Estimates, from a fitted model

ML-estimated H_V [HV]
LaCr3: 450
Hf2SiC: 696
LiTbO2: 539
KAg2BiS3: 100
TbTlGe: 210
cubic C5NTa4 (Fm-3m): 2600
Cu1.1Pt0.83Pd0.098Pb0.042Bi0.97S2.96: 150
Bi1.59P0.41Pt: 523
KPrSiTe4: 170
GdMn2O2: 705
Ce2Co6Ge3O18: 900
Zr1.58Ti0.42O4: 1000
SmNb0.0186Cr0.9114Ge3: 535
MgMn6Pb6: 210
RuNi2Ge: 360
Cu2MgGe0.48Sn0.52Se4: 250